# Properties predicted by machine learning for possibly hypothetical materials (not simulated directly)

ML-r2SCAN+rVV10 with HSE06 band edges run on Rh(111) on top of rock salt-type MgO(001) finished: electron barrier = 3.9 eV
ML-r2SCAN+rVV10 with HSE06 band edges run on TiAl(101) on top of fluorite-type CaF2(110) finished: electron barrier = 3.0 eV
ML-r2SCAN+rVV10 with HSE06 band edges run on Ta(110) on Bi2O3(−101) (bismite structure) finished: electron barrier = 1.2 eV
ML-r2SCAN+rVV10 with HSE06 band edges run on Ag(001) on top of β-NaFeO2-type LiGaO2(010) finished: electron barrier = 1.8 eV
ML-r2SCAN+rVV10 with HSE06 band edges run on Al3Sc(111) on top of rock salt-type BaO(001) finished: electron barrier = 0.4 eV
ML-r2SCAN+rVV10 with HSE06 band edges run on Ni(111) on top of rock salt-type SrO(001) finished: electron barrier = 2.4 eV
ML-r2SCAN+rVV10 with HSE06 band edges run on Sb(0001) on top of Sr-terminated orthorhombic perovskite-type SrHfO3(101) finished: electron barrier = 3.8 eV
ML-r2SCAN+rVV10 with HSE06 band edges run on Al(001) on top of TiO2-terminated cubic perovskite-type SrTiO3(001) finished: electron barrier = 0.0 eV
ML-r2SCAN+rVV10 with HSE06 band edges run on Nb(110) on top of matlockite-type LaOBr(001) finished: electron barrier = 1.1 eV
ML-r2SCAN+rVV10 with HSE06 band edges run on V(110) on top of fluorite-type BaF2(110) finished: electron barrier = 2.2 eV
ML-r2SCAN+rVV10 with HSE06 band edges run on Cu(111) on top of β-NaFeO2-type MgSiN2(010) finished: electron barrier = 3.0 eV
ML-r2SCAN+rVV10 with HSE06 band edges run on Ag(111) on YF3(001) (β-YF3 structure) finished: electron barrier = 4.5 eV
ML-r2SCAN+rVV10 with HSE06 band edges run on Pd(111) on top of SiC(110) (zinc blende type) finished: electron barrier = 0.9 eV
ML-r2SCAN+rVV10 with HSE06 band edges run on CuAu(101) on LiAlO2(100) (γ-LiAlO2 structure) finished: electron barrier = 2.8 eV
ML-r2SCAN+rVV10 with HSE06 band edges run on Cd(0001) on top of rock salt-type KCl(110) finished: electron barrier = 2.6 eV
ML-r2SCAN+rVV10 with HSE06 band edges run on Au(001) on top of rock salt-type ScN(001) finished: electron barrier = 0.2 eV